Calculated results with some random noise added

- monoclinic HfO2, Mg on Hf's site next to Sc on Hf's site: approximate HSE06 energy of the -1/-3 transition below the conduction band bottom 4.12 eV